Surrogate-model predictions for real and hypothetical materials (not simulated directly):

According to ML-r2SCAN meta-GGA, VB on InP(001) has an interface energy per unit area of 1.59 J m⁻².
At the ML-r2SCAN meta-GGA level, the TiIr–AlAs(001) interface shows an interface energy per unit area of 0.87 J m⁻².
According to ML-r2SCAN meta-GGA, the TiTe–Ge(001) interface has an interface energy per unit area of 0.42 J m⁻².
At the ML-r2SCAN meta-GGA level, the HfRu–InGaP2(110) interface shows an interface energy per unit area of 0.75 J m⁻².
At the ML-r2SCAN meta-GGA level, OsB2 on Si(111) shows an interface energy per unit area of 1.20 J m⁻².
At the ML-r2SCAN meta-GGA level, the Ti2Pd–β-Ga2O3(100) interface shows an interface energy per unit area of -2.91 J m⁻².
At the ML-r2SCAN meta-GGA level, the TaPt3–CdS(0001) interface shows an interface energy per unit area of 1.24 J m⁻².
At the ML-r2SCAN meta-GGA level, the RhSn2–Ge(111) interface shows an interface energy per unit area of 0.64 J m⁻².
At the ML-r2SCAN meta-GGA level, the ZrNi–BAs(001) interface shows an interface energy per unit area of 0.12 J m⁻².
At the ML-r2SCAN meta-GGA level, the Pt2Ge–SiGe(110) interface shows an interface energy per unit area of -0.25 J m⁻².
According to ML-r2SCAN meta-GGA, the HfGe2–β-Ga2O3(001) interface has an interface energy per unit area of -1.25 J m⁻².
At the ML-r2SCAN meta-GGA level, the PdSn3–SiGe(110) interface shows an interface energy per unit area of 0.65 J m⁻².